Machine-learning estimates, not calculations

surrogate r2SCAN+rVV10 gives NdS(100) (Fm-3m) deposited on MgF2(100) (P42/mnm) (remark: this method failed a lab check: work of separation) an ideal work of separation (W_sep) of 0.66 J/m2.
surrogate r2SCAN+rVV10 gives Ba2CaWO6(112) (I4/m) deposited on LaInO3(001) (Pnma) an ideal work of separation (W_sep) of 2.49 J/m2.
surrogate r2SCAN+rVV10 gives IrGe(001) (Pnma) deposited on PbSe(100) (Fm-3m) (remark: this method failed a lab check: work of separation) an ideal work of separation (W_sep) of 1 J/m2.
surrogate r2SCAN+rVV10 predicts that Pnnm PtGe2(110) on P63/mmc NbSe2(0001) has an ideal work of separation (W_sep) of 0.6 J/m2.
surrogate r2SCAN+rVV10 gives Ti3Se4(10-10) (P63/m) deposited on La2O3(0001) (P-3m1) (remark: this method failed a lab check: work of separation) an ideal work of separation (W_sep) of 1.33 J/m2.
surrogate r2SCAN+rVV10 gives ScPt(110) (Pm-3m) deposited on BaSnO3(110) (Pm-3m) (remark: this method failed a lab check: work of separation) an ideal work of separation (W_sep) of 2.78 J/m2.
surrogate r2SCAN+rVV10 predicts that HfSe3(001) (P21/m) deposited on BiO2(100) (C2/c) has an ideal work of separation (W_sep) of 0.23 J/m2.
surrogate r2SCAN+rVV10 gives TiSe2(0001) (P-3m1) deposited on Ni(100) (Fm-3m) an ideal work of separation (W_sep) of 1.79 J/m2.
surrogate r2SCAN+rVV10 gives Zr3GeO8(001) (I-42m) deposited on K2PtS2(001) (Immm) an ideal work of separation (W_sep) of 0.59 J/m2.
surrogate r2SCAN+rVV10 gives CsBr(110) (Pm-3m) deposited on Sr2GeSe4(100) (Ama2) an ideal work of separation (W_sep) of 0.5 J/m2.
surrogate r2SCAN+rVV10 predicts that TaVO5(010) (Pnma) deposited on InN(0001)A (P63mc) has an ideal work of separation (W_sep) of 1.8 J/m2.
surrogate r2SCAN+rVV10 predicts that V3B4(001) (Immm) deposited on KNdTe2(10-14) (R-3m) (remark: this method failed a lab check: work of separation) has an ideal work of separation (W_sep) of 1.54 J/m2.